Machine-learning estimates for materials that may not exist:

AgWO4 [P-3m1] / ML-r²SCAN+U / ion-clamped dielectric constant 6.51